Estimated by a model fitted to DFT

Compound  Space group  Case  Functional  Binding energy (positive if they attract) (between neutral defects) [eV]
monoclinic HfO2  P21/c  interstitial H next to interstitial Li  surrogate HSE06  3.36